Approximate values from a learned model (not first-principles results)

Formula, Symmetry, System, Functional, Remark, Result
Ba2CaBi2 (310), #72, from the bulk band edges, ML-HSE, -, IP 3.15 eV
SmBO3 (samarium orthoborate), #15, "(110)-oriented surface, from the bulk band edges", ML-r²SCAN, 4f levels left out, IP 6.63 eV
NdNbO4 (neodymium orthoniobate), #15, -, "ML-r²SCAN, quasi-harmonic to first order", -, α_V/3 at room temperature (r2SCAN) 11.6 10⁻⁶/K
PtCoO2(01-12) on top of CaMgC2O6(10-11), -, -, ML-r²SCAN+rVV10 with HSE06 band edges, this method failed a lab check, electron injection barrier 3.79 eV
Ba2ZrSeO6, Fm-3m, -, ML-r²SCAN, -, estimated E_gap 2.89 eV
Mn3Al/amorphous ZrO2, -, -, ML-r²SCAN, a learned potential made the glass, unrelaxed interfacial separation energy per unit area 2.34 J/m^2
Cs2Na4HfCu6O8, #139, -, ML-HSE, -, optical dielectric constant 3.46
PaCaTc2 (110), #225, -, ML-r²SCAN, -, surface energy per unit area 1.04 J/m^2